Rough figures, taken from calculations and perturbed at random

polar orthorhombic hafnium(IV) oxide in Pca2_1, defect pair of hafnium-site scandium and an oxygen vacancy defect (ScHf–VO) / approximate hybrid DFT (HSE06) / binding energy (positive if they attract) (Sc_Hf(-1) + v_O(0) → Sc_Hf–v_O(-1)): 0.2 eV